Calculated results with some random noise added

Hf0.5Zr0.5O2 in hafnia's polar orthorhombic form, with Hf and Zr in alternate (001) planes, Fe on interstitial sites with charge +3, unpaired electrons: 1 / approximate r2SCAN (remark: If the spin changes on the way, to 3 unpaired electrons, the barrier in r2SCAN in the smaller cell could be as low as 2.37 eV; If the spin changes on the way, to 5 unpaired electrons, the barrier in r2SCAN could be as low as 2.23 eV; If the spin changes on the way, to 5 unpaired electrons, the barrier in HSE06 could be as low as 2.06 eV) / activation energy for migration (along [1 0 0]): 3.3 eV
LiTaO3 (space group R3c), S on interstitial sites in charge state +2, rhombohedral / approximate r2SCAN / migration enthalpy (in all three dimensions): 1.1 eV
HfO2 (space group Pca21), Mg migration by the vacancy mechanism, polar orthorhombic, on Hf's site, paired with a vacancy of Hf, charge -6 / approximate r2SCAN (remark: The guest and the vacancy have formal charges of one sign, so they may repel, and be kept together only by the definition) / hopping barrier for long-range diffusion (along [0 0 1]): 2.74 eV
GeO2, Ti in interstitial configuration carrying total charge +2, α-quartz / approximate HSE06 (remark: At the highest saddle the closed shell isn't the lowest electronic state) / kinetic barrier to long-range diffusion (in all three dimensions): 1.73 eV
Y2O3, +3 state of La on interstitial sites, bixbyite / approximate HSE06 / energy barrier for diffusion (excluding formation) (in all three dimensions): 1.34 eV
GaP (space group F-43m), -3 state of substitutional Sc on the Ga sublattice diffusing with a Ga vacancy, zinc-blende / approximate HSE06 / hopping barrier for long-range diffusion (in all three dimensions): 1.9 eV
Al2O3, Cl_O bound to a nearest-neighbour O vacancy, q = +1, θ-phase / approximate r2SCAN (remark: At the highest saddle the closed shell isn't the lowest electronic state) / hopping barrier for long-range diffusion (along [0 1 0]): 4.22 eV
ZnO (space group P63mc), interstitial Cr atom in the +3 charge state, wurtzite, unpaired electrons: 3 / approximate r2SCAN / rate-limiting migration barrier (within the (0 0 1) plane): 1.72 eV
SiC (space group F-43m), Cr on interstitial sites [+1], 3C, unpaired electrons: 5 / approximate HSE06 / migration energy (in all three dimensions): 2.06 eV
LaAlO3 (space group R-3c), Pt in interstitial configuration in the +2 charge state, rhombohedral / approximate r2SCAN / migration energy (in all three dimensions): 3.52 eV
zinc-blende AlAs, Cr in interstitial configuration with charge +1, unpaired electrons: 5 / approximate r2SCAN / migration barrier (in all three dimensions): 1.11 eV
ZnSe, Hf in interstitial configuration, q = +4, zinc-blende / approximate HSE06 (remark: In r2SCAN a form with the displaced host atom further from the guest, or the host further rearranged, lies up to 0.1 eV below the lowest compact form) / kinetic barrier to long-range diffusion (in all three dimensions): 0.36 eV
garnet Y3Al5O12, interstitial Cl atoms [+1] / approximate r2SCAN / hopping barrier for long-range diffusion (in all three dimensions): 1.3 eV
YOF, +1 state of Fe in interstitial configuration, rhombohedral, unpaired electrons: 3 / approximate r2SCAN / migration barrier (within the (0 0 1) plane): 2.46 eV
ZnTe, P substituting Te and migrating via a Te vacancy with charge +1, zinc-blende / approximate HSE06 / migration barrier (in all three dimensions): 2.91 eV
diamond, Al_C–V_C complex carrying total charge -2, unpaired electrons: 1 / approximate r2SCAN (remark: The r2SCAN search in the smaller supercell gave a path whose top lies 0.2 eV above this path's highest saddle in that same cell) / migration barrier (in all three dimensions): 7.61 eV
InP (space group F-43m), Cr on interstitial sites in the +1 charge state, zinc-blende, unpaired electrons: 5 / approximate r2SCAN / diffusion barrier (in all three dimensions): 0.64 eV
BeO, Ar interstitial, q = 0, wurtzite / approximate r2SCAN / rate-limiting migration barrier (in all three dimensions): 1.59 eV
Ga2O3, As(i) carrying total charge +3, β-phase / approximate r2SCAN / energy barrier for diffusion (excluding formation) (along [0 1 0]): 0.95 eV
silicon, interstitial Pt [0] / approximate r2SCAN / migration barrier (in all three dimensions): 0.07 eV
AlN, Fe_Al bound to a nearest-neighbour Al vacancy [-3], wurtzite, unpaired electrons: 5 / approximate r2SCAN / activation energy for migration (within the (0 0 1) plane): 1.8 eV
W, mobile interstitial O, bcc / approximate r2SCAN / diffusion barrier (in all three dimensions): 0.06 eV
TaC (space group Fm-3m), Ru migration by the vacancy mechanism, rock-salt, on Ta's site, paired with a vacancy of Ta / approximate r2SCAN (remark: The lowest form has the vacancy as far from the guest as the definition allows, so they may repel, and be kept together only by the definition) / energy barrier for diffusion (excluding formation) (in all three dimensions): 4.83 eV
YF3, diffusing B interstitials in charge state -1, orthorhombic, unpaired electrons: 2 / approximate r2SCAN (remark: In HSE06 the form with 0 unpaired electrons is 0.13 eV lower, and its own barrier is 1.29 eV) / activation energy for migration (within the (1 0 0) plane): 1.54 eV
bulk hexagonal BN, +2 state of Mg_i / approximate HSE06 / migration barrier (within the (0 0 1) plane): 1.17 eV
SiGe (space group F-43m), Sn on interstitial sites carrying total charge 0, ordered zinc-blende / approximate r2SCAN / migration barrier (in all three dimensions): 1.29 eV
In0.5Ga0.5As, with In and Ga in alternate (001) planes (the real alloy is mostly random), mobile interstitial P, q = +1 / approximate r2SCAN / migration barrier (within the (0 0 1) plane): 0.83 eV
TiO2, vacancy-mediated La_Ti (V_Ti partner) [-5], anatase / approximate HSE06 / rate-limiting migration barrier (along [1 0 0]): 2.44 eV
SiO2, interstitial K [+1], α-quartz / approximate HSE06 / activation energy for migration (along [0 0 1]): 0.04 eV